Rough figures, taken from calculations and perturbed at random.

The approximate HSE06 dopant energy at the interface relative to that in bulk Si0.5Ge0.5 for Zn in place of Ge or Si at the interface of Si0.5Ge0.5 on Si(001) (1.69×10¹⁴ per cm²) (remark: the alloy is an ordered stand-in) is about 0.1 eV.
The (-1/0) charge transition level above the VBM for the gallium–zinc complex (Ga_Al–Zn_Al) in AlN, according to approximate PBE0, is about 0.99 eV.
According to approximate r2SCAN (Ansatz, on a learned potential's structure, grain ang: 15, mesh ang: 32, relaxed ang: 10), the segregation energy per defect for the Si-doped Ir Σ5(310) GB (interstitial site 1) equals about -1.4 eV.
Q: What is the approximate r2SCAN (Ansatz, on a learned potential's structure, coarse mesh) segregation energy per defect for a Σ19(331) boundary in rhodium with fluorine replacing the host atom at the spacious site? A: about -2.58 eV.
What does approximate HSE06 give for the change in ΔEv and ΔEc (Si0.5Ge0.5 − Ge) of the Si0.5Ge0.5/Ge(001) heterojunction with an interfacial Ge or Si atom replaced by Sn (1.55×10¹⁴ per cm²) (remark: the alloy is an ordered stand-in)? -0.02 eV.
As for the cubic TaC (100)/rhombohedral LiRhO2 (0001) interface (remark: this method failed a lab check: a barrier's change between two metals on one substrate), the n-type SBH with approximate r2SCAN+rVV10 with HSE06 band edges comes out at about 1.4 eV.
Note that the approximate r2SCAN binding energy of the complex ((N_C–H_i)•• formed from N_C• + H_i•, positive means attraction) for N on C's site next to interstitial H in 4H-SiC (P63mc) is -0.32 eV.
Here the work of separation (WoS) for the BaO-terminated BaZrO3 (001) (cubic perovskite structure)–Tl (0001) interface (remark: this method failed a lab check: a work of adhesion's change between two substrates) is given by approximate r2SCAN+rVV10 as 1.1 J/m².
Applied to a bilayer with W0.75Mo0.25Te2 on top of HfSe2 (remark: unreliable, as it has next to no gap; this method failed a lab check: barrier for holes), approximate r2SCAN+rVV10 with HSE06 band edges gives the valence band step from the top layer to the bottom layer as -0.86 eV.
[approximate r2SCAN+rVV10 with HSE06 band edges] The valence band step from the substrate to the film for a rocksaline MgMoN2 (0001)/xenotime TbPO4 (110) heterostructure (remark: 4f levels left out) is 7.39 eV.
The predicted Qd for migration of the Ru_Ta–V_Ta pair in cubic Ta (No. 229, bcc), using approximate r2SCAN, is 4.8 eV.
According to approximate r2SCAN with hybrid band edges, the ΔEc (insulator relative to the semiconductor) for amorphous Ta0.7La0.3O2.2 on Si (remark: a learned potential made the glass; this method failed its lab check) equals 1.8 eV.
